Estimated by a model fitted to DFT

Crystal  System  Functional  Result
α-Al2O3  interstitial Li adjacent to a single Sn atom replacing Al  surrogate HSE06  binding energy of the complex formed via Sn_Al(-1) + Li_i(+1) → Sn_Al–Li_i(0) 0.88 eV
3C-SiC  vacancy-assisted Ti on Si sites (with V_Si) [0]  surrogate HSE06  migration barrier 5.9 eV